Machine-learning estimates, not calculations

| crystal | theory | remark | work of separation [J m⁻²] |
|---|---|---|---|
| Im-3m Ta(110) on I4/mcm KInTe2(110) | ML-predicted r²SCAN+rVV10 | this method failed a lab check: work of separation | 2 |
| rhombohedral Ca2PI(0001) deposited on trigonal SnS2(0001) | ML-predicted r²SCAN+rVV10 | - | 0.2 |
| Sc(0001)–corundum-structured Al2O3(01−12) interface | ML-predicted r²SCAN+rVV10 | this method failed a lab check: a work of adhesion's change between two substrates | 2 |
| cubic NdMg2(111) deposited on cubic Mo(111) | ML-predicted r²SCAN+rVV10 | - | 3.3 |
| hexagonal TaS2(0001) deposited on tetragonal Gd2BiO2(101) | ML-predicted r²SCAN+rVV10 | - | 1.5 |
| cubic InAs(111)A deposited on trigonal CaZn2As2(0001) | ML-predicted r²SCAN+rVV10 | - | 0.7 |
| Pm-3m ScAl3(100) on Pm-3m NbO(100) | ML-predicted r²SCAN+rVV10 | - | 3.9 |
| Ni(001) on CeO2(111) (fluorite structure) | ML-predicted r²SCAN+rVV10 | this method failed a lab check: a work of adhesion's change between two substrates | 2 |
| tetragonal Fe2B(101) deposited on hexagonal TaSi2(0001) | ML-predicted r²SCAN+rVV10 | - | 4.4 |
| Fd-3m TiW(100) [bcc (100)] on F-43m TbNiSb(100) | ML-predicted r²SCAN+rVV10 | this method failed a lab check: work of separation | 3.3 |
| Pm-3m HfIr3(100) on Fd-3m La2Sn2O7(100) | ML-predicted r²SCAN+rVV10 | this method failed a lab check: work of separation | 2.3 |
| hexagonal CdBr2(0001) [4H polytype] deposited on tetragonal CuInSe2(101) | ML-predicted r²SCAN+rVV10 | - | 0.2 |
| cubic PdAs2(100) deposited on cubic LaSe(100) | ML-predicted r²SCAN+rVV10 | - | 2.1 |
| cubic MgAg(110) deposited on tetragonal V3B2(201) | ML-predicted r²SCAN+rVV10 | - | 2.8 |
| Fm-3m YSe(100) on Fm-3m Mg2Sn(110) | ML-predicted r²SCAN+rVV10 | this method failed a lab check: work of separation | 0.7 |
| cubic PrPt2(100) deposited on rhombohedral Ti5Al2C3(0001) | ML-predicted r²SCAN+rVV10 | - | 3.8 |
| cubic Co(111) deposited on cubic PaAs(100) | ML-predicted r²SCAN+rVV10 | - | 3.6 |
| R-3m Bi2Se3(0001) on R-3m BaSiF6(11-20) | ML-predicted r²SCAN+rVV10 | - | 0.2 |
| Ru(0001)–Ti-terminated Ti5Si3(10−11) interface | ML-predicted r²SCAN+rVV10 | this method has passed no lab check, and failed one on pairs that react | 4.9 |
| tetragonal YB4(100) deposited on tetragonal YVO4(100) | ML-predicted r²SCAN+rVV10 | this method failed a lab check: work of separation | 1.6 |
| cubic LaMg(100) deposited on cubic Pb(111) | ML-predicted r²SCAN+rVV10 | - | 1.8 |
| Ibam Ti6Ge5(010) on Fm-3m BaF2(110) | ML-predicted r²SCAN+rVV10 | this method failed a lab check: work of separation | 1.2 |
| Al(001)–B-terminated W2B(001) interface | ML-predicted r²SCAN+rVV10 | this method has passed no lab check, and failed one on pairs that react | 3.1 |
| cubic VTc(110) deposited on orthorhombic GdAlO3(001) | ML-predicted r²SCAN+rVV10 | this method failed a lab check: work of separation | 2.4 |
| tetragonal Zr2Si(001) deposited on tetragonal Ta4N5(001) | ML-predicted r²SCAN+rVV10 | - | 3.8 |
| cubic TiN(100) deposited on cubic Gd2O3(110) | ML-predicted r²SCAN+rVV10 | this method failed a lab check: work of separation | 1.5 |
| cubic AlP(110) deposited on orthorhombic NaMgF3(001) | ML-predicted r²SCAN+rVV10 | - | 1.3 |
| tetragonal CoPt(100) deposited on cubic CsPbF3(100) | ML-predicted r²SCAN+rVV10 | this method failed a lab check: work of separation | 0.9 |
| orthorhombic K2PtS2(001) deposited on hexagonal BaAgSb(0001) | ML-predicted r²SCAN+rVV10 | - | 0.9 |
| cubic TbTe(100) deposited on tetragonal SnO2(100) | ML-predicted r²SCAN+rVV10 | this method failed a lab check: work of separation | 2 |
| cubic K2S(110) deposited on cubic Cu3NbS4(100) | ML-predicted r²SCAN+rVV10 | - | 0.9 |
| cubic Ag(111) deposited on cubic Ir(100) | ML-predicted r²SCAN+rVV10 | - | 3.5 |